# Neural-network predictions for real and hypothetical materials (not simulated directly)

[an ML model of a dielectric-dependent hybrid+SOC] NaTa₀.₂₅Nb₀.₇₅O₃/PbTiO₃ interface, (001) orientation, at the in-plane lattice constant of NdGaO₃ (remark: this method failed a lab check): band offset CBM(second layer) − CBM(first layer) = 0.09 eV
[an ML model of a dielectric-dependent hybrid+SOC] LaGa₀.₂₅Sc₀.₇₅O₃/BiScO₃ interface, (001) orientation, at the in-plane lattice constant of LaAlO₃ (remark: this method failed a lab check): band offset CBM(second layer) − CBM(first layer) = -1.78 eV
[an ML model of a dielectric-dependent hybrid+SOC] Sr₀.₅Pb₀.₅SnO₃/KTaO₃ interface, (001) orientation, at the in-plane lattice constant of SrZr₀.₂₅Ti₀.₇₅O₃ (remark: this method failed a lab check): band offset CBM(second layer) − CBM(first layer) = -0.28 eV
[an ML model of a dielectric-dependent hybrid+SOC] β-Al0.75Ga1.25O3/β-Al0.75In0.5Ga0.75O3 on β-Al0.5In0.25Ga1.25O3(010) (remark: this method failed a lab check): band offset CBM(second layer) − CBM(first layer) = -0.77 eV
[an ML model of a dielectric-dependent hybrid+SOC] β-In₀.₅Ga₁.₅O₃/β-In₀.₂₅Ga₁.₇₅O₃ interface, (2̄01) orientation, at the in-plane lattice constant of β-Lu₂O₃ (remark: this method failed a lab check): band offset CBM(second layer) − CBM(first layer) = 0.07 eV
[an ML model of a dielectric-dependent hybrid+SOC] Sr0.5Pb0.5TiO3/LaScSe3 on BaTiO3(001) (remark: this method failed a lab check): band offset CBM(second layer) − CBM(first layer) = 1.04 eV
[an ML model of a dielectric-dependent hybrid+SOC] β-Al0.75In0.5Ga0.75O3/β-Al0.25Ga1.75O3 on β-Al0.75Ga1.25O3(010) (remark: this method failed a lab check): band offset CBM(second layer) − CBM(first layer) = 0.38 eV
[an ML model of a dielectric-dependent hybrid+SOC] PbHfO₃/SrZr₀.₂₅Sn₀.₇₅O₃ interface, (001) orientation, at the in-plane lattice constant of LSAT (remark: this method failed a lab check): band offset CBM(second layer) − CBM(first layer) = 1.19 eV